Pca21 Bi2MoO6(100) on Pbam Ru5Si3(110) / ML-r2SCAN+rVV10 (remark: this method failed a lab check) / work of separation per unit area: 1.87 J/m2
trigonal MgI₂(0001)/tetragonal BaTiO₃(100) junction / ML-r2SCAN+rVV10 (remark: this method failed a lab check) / work of separation per unit area: 0.30 J/m2
P-3m1 SrMg2As2(0001) on I4/mmm Sr4As2O(001) / ML-r2SCAN+rVV10 (remark: this method failed a lab check) / work of separation per unit area: 0.95 J/m2
β-W(110)/cubic IrP₃(110) junction / ML-r2SCAN+rVV10 (remark: this method failed a lab check) / work of separation per unit area: 4.53 J/m2